# Learned estimates of DFT results (not calculations)

With ML-r²SCAN with HSE06 band edges, we obtain for V3Pd on InGaAs2(110) (remark: this method failed a lab check) an electron barrier of -0.09 eV.
With ML-r²SCAN with HSE06 band edges, we obtain for Ni on 4H-SiC(0001) (remark: this method failed a lab check) an electron barrier of 1.68 eV.
With ML-r²SCAN with HSE06 band edges, we obtain for an Au2Bi contact on AlGaAs2(110) (remark: this method failed a lab check) an electron barrier of 1.11 eV.
Calculations on a NiP contact on Ge(110) with ML-r²SCAN with HSE06 band edges (remark: this method failed a lab check) yield an electron barrier of 0.56 eV.
With ML-r²SCAN with HSE06 band edges, we obtain for a TiC contact on ZnO(10-10) (remark: this method failed a lab check) an electron barrier of -0.21 eV.
Calculations on TiZn2 on InGaAs2(001) with ML-r²SCAN with HSE06 band edges (remark: this method failed a lab check) yield an electron barrier of -0.16 eV.
With ML-r²SCAN with HSE06 band edges, we obtain for a HfSi2 contact on 6H-SiC(0001) (remark: this method failed a lab check) an electron barrier of 1.01 eV.
Calculations on a Zr2Cu contact on GaSb(001) with ML-r²SCAN with HSE06 band edges (remark: this method failed a lab check) yield an electron barrier of 0.29 eV.
With ML-r²SCAN with HSE06 band edges, we obtain for a NiZn contact on Ge(111) (remark: this method failed a lab check) an electron barrier of 0.58 eV.
Calculations on a PtSb contact on Ge(111) with ML-r²SCAN with HSE06 band edges (remark: this method failed a lab check) yield an electron barrier of 0.70 eV.
Calculations on CaPb3 on 3C-SiC(001) with ML-r²SCAN with HSE06 band edges (remark: this method failed a lab check) yield an electron barrier of 0.33 eV.
With ML-r²SCAN with HSE06 band edges, we obtain for V2Ga5 on Si(110), with segregated O (remark: this method failed a lab check) an electron barrier of 0.51 eV.